Estimated by a model fitted to DFT

According to ML-estimated r²SCAN+rVV10, NaCl(110) [Fm-3m] with a Co2FeAl(100) [Fm-3m] overlayer (remark: this method failed a lab check: work of separation) has a work of separation per unit area of 0.78 J m-2.

At the ML-estimated r²SCAN+rVV10 level, a CuZn(110) coating on PdSi(011) (remark: this method has passed no lab check, and failed one on pairs that react) shows an interface separation energy of 2.32 J m-2.

At the ML-estimated r²SCAN+rVV10 level, RhF3(0001) [R-3c] with a SiO2(101) [I-42d] overlayer shows a work of separation per unit area of 2.25 J m-2.

According to ML-estimated r²SCAN+rVV10, Cu3Ge(001) [Pmmn] with a ZrTe(11-20) [P-6m2] overlayer has a work of separation per unit area of 1.51 J m-2.

According to ML-estimated r²SCAN+rVV10, Tb(0001) [P63/mmc] with a Nb5Te4(110) [I4/m] overlayer has a work of separation per unit area of 1.83 J m-2.

According to ML-estimated r²SCAN+rVV10, ScAlO3(100) [Pnma] with a TaSb2(20-1) [C2/m] overlayer (remark: this method failed a lab check: work of separation) has a work of separation per unit area of 0.73 J m-2.

At the ML-estimated r²SCAN+rVV10 level, Pd4S(110) [P-421c] with a Re(10-10) [P63/mmc] overlayer shows a work of separation per unit area of 4.22 J m-2.

At the ML-estimated r²SCAN+rVV10 level, Fm-3m HfN(100) on P63/mmc La(0001) shows a work of separation per unit area of 2.06 J m-2.

At the ML-estimated r²SCAN+rVV10 level, CuAlSe2(101) [I-42d] with a PbS(110) [Fm-3m] overlayer shows a work of separation per unit area of 0.7 J m-2.

According to ML-estimated r²SCAN+rVV10, NaYS2(0001) [R-3m] with a BAs(111)A [F-43m] overlayer has a work of separation per unit area of 0.34 J m-2.

At the ML-estimated r²SCAN+rVV10 level, Na(110) [Im-3m] with a W(100) [Pm-3n] overlayer shows a work of separation per unit area of 1.66 J m-2.

According to ML-estimated r²SCAN+rVV10, Pm-3m ScAl3(111) on Pm-3m Ti3AlN(100) has a work of separation per unit area of 2.52 J m-2.

At the ML-estimated r²SCAN+rVV10 level, Pm-3n Mo3Si(110) on Pca21 HfO2(110) (remark: this method failed a lab check: work of separation) shows a work of separation per unit area of 2.54 J m-2.

According to ML-estimated r²SCAN+rVV10, LiRhO2(10-14) [R-3m] with an InGaAs2(001) [P-4m2] [zincblende (100)] overlayer has a work of separation per unit area of 1.42 J m-2.

According to ML-estimated r²SCAN+rVV10, Rh(001) on Co-ended CoSi(111) (FeSi structure) (remark: this method has passed no lab check, and failed one on pairs that react) has an interface separation energy of 4.6 J m-2.

At the ML-estimated r²SCAN+rVV10 level, Pnma Ir3Si4(100) on Cmcm La3TaO7(001) (remark: this method failed a lab check: work of separation) shows a work of separation per unit area of 2.24 J m-2.

At the ML-estimated r²SCAN+rVV10 level, GaP(110) [F-43m] with a PrAlO3(01-12) [R-3c] overlayer shows a work of separation per unit area of 1.07 J m-2.

According to ML-estimated r²SCAN+rVV10, Pnma TcP3(100) on Cc Ga2Se3(010) has a work of separation per unit area of 0.86 J m-2.

At the ML-estimated r²SCAN+rVV10 level, RuAl2(001) [Fddd] with a Pd(111) [Fm-3m] overlayer (remark: this method failed a lab check: work of separation) shows a work of separation per unit area of 4.52 J m-2.

At the ML-estimated r²SCAN+rVV10 level, Ti2AlC(0001) [P63/mmc] with a Hf3Te2(001) [I4/mmm] overlayer shows a work of separation per unit area of 2.26 J m-2.

According to ML-estimated r²SCAN+rVV10, Y(0001) on Ta2C(0001) (anti-CdI2 structure) (remark: this method has passed no lab check, and failed one on pairs that react) has an interface separation energy of 3.38 J m-2.

According to ML-estimated r²SCAN+rVV10, La2TiO5(001) [Pnma] with a Co2AlSi2(01-11) [P-3m1] overlayer (remark: this method failed a lab check: work of separation) has a work of separation per unit area of 1.78 J m-2.

According to ML-estimated r²SCAN+rVV10, V3Si(110) [Pm-3n] with a WSi2(001) [I4/mmm] overlayer has a work of separation per unit area of 4.96 J m-2.

According to ML-estimated r²SCAN+rVV10, Ti6O(10-10) [P-31c] with a PtIn2(110) [Fm-3m] overlayer has a work of separation per unit area of 3.2 J m-2.